Estimated by a model fitted to DFT

{"formula": "C (carbon)", "sg": "No. 227", "case": "pair made of a substitutional Be dopant and a substitutional Be dopant", "xc": "ML-HSE06", "binding energy (positive if they attract) (between neutral defects) [eV]": 4.23}
{"formula": "wurtzite GaN", "sg": "P63mc", "case": "Sb on Ga's site next to Si on N's site", "xc": "estimated HSE06", "binding energy (positive if they attract) (Sb_Ga(+2) + Si_N(0) → Sb_Ga–Si_N(+2)) [eV]": 0.55}
{"formula": "alpha-quartz SiO2", "sg": "P3221", "case": "As on O's site next to Zr on Si's site", "xc": "ML-estimated HSE06", "binding energy (positive if they attract) (As_O(-1) + Zr_Si(0) → As_O–Zr_Si(-1)) [eV]": 0.46}
{"formula": "sapphire (aluminium oxide)", "case": "pair made of Re incorporated on the Al sublattice and an O self-interstitial", "xc": "ML-HSE06", "binding energy (positive if they attract) (Re_Al(+3) + O_i(+1) → Re_Al–O_i(+4)) [eV]": -0.51}
{"formula": "ordered Hf₀.₅Zr₀.₅O₂", "sg": "No. 7", "case": "pair made of Be incorporated on the Hf sublattice and P incorporated on the O sublattice, an ordered alloy", "xc": "ML-predicted HSE06", "binding energy (positive if they attract) (Be_Hf(-2) + P_O(+1) → Be_Hf–P_O(-1)) [eV]": 1.86}
{"formula": "m-hafnium dioxide", "case": "pair made of Al incorporated on the Hf sublattice and Sr incorporated on the Hf sublattice", "xc": "ML-estimated HSE06", "binding energy (positive if they attract) (between neutral defects) [eV]": 1.73}
{"formula": "monoclinic zirconium oxide", "case": "pair made of Na incorporated on the Zr sublattice and Sc incorporated on the Zr sublattice", "xc": "surrogate HSE06", "binding energy (positive if they attract) (between neutral defects) [eV]": 0.82}
{"formula": "Si (elemental silicon)", "case": "pair made of a substitutional Zn dopant and a vanadium interstitial", "xc": "ML-estimated HSE06", "binding energy (positive if they attract) (Fermi level at the conduction band's bottom) [eV]": 1.27}
{"formula": "4H-carborundum", "case": "pair made of Ge incorporated on the C sublattice and S incorporated on the Si sublattice", "xc": "ML-estimated HSE06", "binding energy (positive if they attract) (Ge_C(0) + S_Si(0) → Ge_C–S_Si(0)) [eV]": 0.85}
{"formula": "bixbyite indium sesquioxide", "case": "pair made of Li incorporated on the In sublattice and an O-site vacancy", "xc": "surrogate HSE06", "binding energy (positive if they attract) (Li_In(-2) + v_O(+2) → Li_In–v_O(0)) [eV]": 2.26}
{"formula": "β-Ga2O3", "sg": "C2/m", "case": "Ca on Ga's site next to Sr on Ga's site", "xc": "ML-estimated HSE06", "binding energy (positive if they attract) (between neutral defects) [eV]": 0.54}
{"formula": "InGaZnO₄ (indium gallium zinc oxide)", "sg": "No. 10", "case": "pair made of Ge incorporated on the Zn sublattice and a Ga-site vacancy, an ordered alloy", "xc": "ML-predicted HSE06", "binding energy (positive if they attract) (between neutral defects) [eV]": 4.42}
{"formula": "GaAs (gallium(III) arsenide)", "case": "pair made of N incorporated on the As sublattice and Sc incorporated on the Ga sublattice", "xc": "ML-estimated HSE06", "binding energy (positive if they attract) (N_As(0) + Sc_Ga(0) → N_As–Sc_Ga(0)) [eV]": 0.54}
{"formula": "hexagonal boron nitride", "case": "pair made of B on the N site and Sn incorporated on the B sublattice", "xc": "ML-predicted HSE06", "binding energy (positive if they attract) (B_N(-1) + Sn_B(0) → B_N–Sn_B(-1)) [eV]": 3.4}
{"formula": "2H-MoS2", "sg": "P63/mmc", "case": "La on Mo's site next to Ti on Mo's site", "xc": "estimated HSE06", "binding energy (positive if they attract) (Fermi level at the valence band's top) [eV]": 0.85}
{"formula": "AlN (aluminium nitride)", "case": "pair made of As incorporated on the Al sublattice and Sn incorporated on the Al sublattice", "xc": "ML-predicted HSE06", "binding energy (positive if they attract) (As_Al(0) + Sn_Al(+1) → As_Al–Sn_Al(+1)) [eV]": 0.23}
{"formula": "beta-trisilicon tetranitride", "case": "pair made of O incorporated on the N sublattice and Zn incorporated on the Si sublattice", "xc": "ML-estimated HSE06", "binding energy (positive if they attract) (Fermi level at the valence band's top) [eV]": 0.93}
{"formula": "Si2N2O", "sg": "Cmc21", "case": "Cl on N's site next to P on Si's site", "xc": "ML-predicted HSE06", "binding energy (positive if they attract) (between neutral defects) [eV]": 2.22}